# Learned estimates of DFT results for possibly hypothetical materials (not first-principles results)

Formula; Symmetry; Case; Functional; Remark; Result
orthorhombic Mg3TaO5; Pmma, No. 51; -; ML-DD-RSH-CAM with spin-orbit coupling; -; predicted band-gap energy 2.40 eV
amorphous Fe46Ba26Al19Zr9 oxide; -; -; ML-r2SCAN+rVV10; a learned potential made the glass; density ρ 4.79 g cm⁻³
a-Si-Ti-La-O (cation ratio Si:Ti:La = 65:20:15); -; -; ML-r2SCAN+rVV10; a learned potential made the glass; density ρ 3.22 g cm⁻³
orthorhombic TaCu3S2F5; Cmc21, No. 36; -; ML-HSE06; -; predicted band-gap energy 0.00 eV
tetragonal InGaP2(100) [zincblende (110)]/cubic Cs2PbCl6(100) heterojunction; -; -; ML-r2SCAN+rVV10 with HSE06 band edges; -; valence-band offset (film minus the substrate) 1.95 eV
Ge2Sb; Fd-3m; (211) surface; ML-r2SCAN+D4; -; surface energy 0.70 J/m²
ZrH on Si(111), with segregated Te; -; -; ML-r2SCAN with HSE06 band edges; this method failed a lab check; n-type SBH 0.26 eV
amorphous Ge20Sb19Se43Te18; -; -; ML-HSE06; a learned potential made the glass; predicted E_gap (excl. tail states) 1.78 eV
tetragonal KSrAs; I-4, No. 82; -; ML-r2SCAN+rVV10; -; isotope-pure κph at T = 300 K, averaged over directions (BTE, r2SCAN) 1.08 W m-1 K-1
Re3B on InGaP2(110); -; -; ML-r2SCAN with HSE06 band edges; this method failed a lab check; n-type SBH 0.65 eV
antiperovskite Y3AlC; -; -; ML-HSE06; -; predicted band-gap energy 0.00 eV
tetragonal SrMg3TiN4; I41/a, No. 88; Tb at the Ti position; ML-HSE06; "further charges may be stable; 4f levels left out"; trap level Et − Ev (1−/0) 0.67 eV
trigonal Ga3Te2; P3m1, No. 156; -; ML-r2SCAN+rVV10; -; bulk modulus K 30.3 GPa
orthorhombic MnAs2O4; C2221, No. 20; (001) surface plane, from the bulk band edges; ML-r2SCAN+U; -; ionisation energy 5.57 eV
NiAlAtO6; P42nm; -; ML-r2SCAN+U; -; formation energy per atom -1.38 eV atom⁻¹
a-Ta-Si-La-O (cation ratio Ta:Si:La = 43:36:21); -; -; ML-r2SCAN; a learned potential made the glass; formation energy -3.12 eV atom⁻¹